These calculated values have been blurred a little, so none is exact

Within approximate DFT-HSE06, a defect pair of a substitutional Sr impurity at the Hf site and a substitutional N impurity at the O site in monoclinic hafnium oxide (space group P21/c) is found to have a binding energy (positive if they attract) (N_O(+1) + Sr_Hf(-2) → N_O–Sr_Hf(-1)) of 1.2 eV.
Within approximate DFT-HSE06, a defect pair of a substitutional N impurity at the O site and a substitutional Mg impurity at the Ga site in beta-gallium oxide (space group C2/m) is found to have a binding energy (positive if they attract) (Mg_Ga(-1) + N_O(0) → Mg_Ga–N_O(-1)) of -0.74 eV.
Mg on Hf's site next to W on Hf's site in HfZrO4 (space group Pc) (an ordered alloy) was studied in approximate DFT-HSE06 (remark: the host may rearrange around Mg_Hf(0)), where its binding energy (positive if they attract) (between neutral defects) equals 5.19 eV.
Within approximate DFT-HSE06, a defect pair of a substitutional Ga impurity at the Zr site and a substitutional Cl impurity at the O site in monoclinic zirconia (space group P21/c) is found to have a binding energy (positive if they attract) (Cl_O(+1) + Ga_Zr(-1) → Cl_O–Ga_Zr(0)) of 1.48 eV.